Approximate values from a learned model for materials that may not exist:

We ran ML-r²SCAN on GaGe3Mn4Y2 [P-4m2] and found that its shear modulus is 54 GPa.

When CaZn3(001) [P42/mnm] is calculated with ML-r²SCAN, the workfunction is 3.02 eV.

We ran ML-r2SCAN+rVV10 on a Zn(0001)/La2O2Se(0001) junction (remark: this method failed a lab check) and found that its work of separation is 0.72 J m⁻².

We ran ML-r²SCAN on Ga2LaPd2 [P4/nmm] and found that its plasma frequency ω_p is 4.35 eV.